Within ML-r2SCAN+rVV10 shifted to the HSE06 gap, MgSiO2(TeO3) [Pbcn] is found to have an Abbe no. of 36.

Within ML-r2SCAN shifted to the HSE06 gap, the chromium manganese oxide CrMn4O8 [P63/mmc, #194] is found to have a n_c(589 nm) of 2.7.

BCrIrNbSi [P4mm, #99] was studied in ML-r2SCAN, where its Im ε_inter at ħω = 1.25 eV equals 31.

Within ML-r2SCAN+rVV10, C5H11N [P21/c, #14] is found to have a B of 10 GPa.

As6Cs3O47Sr10V9 [P21/c, #14] was studied in ML-r2SCAN+U, where its B equals 49 GPa.

CaSe(100) [Fm-3m] with an Al2O3(0001) [R-3c] overlayer was studied in ML-r2SCAN+rVV10 with HSE06 band edges, where its conduction band step from the substrate to the film equals 2.3 eV.

FeGeO4Rb [Pna21, #33] was studied in ML-r2SCAN+U+rVV10, where its maximum local magnetic moment equals 3.8 μ_B.

the rubidium europium neptunium oxide Rb2EuNpO6 [Fm-3m, #225] was studied in ML-r2SCAN shifted to the HSE06 gap with spin–orbit coupling, where its n at 589 nm equals 2.3.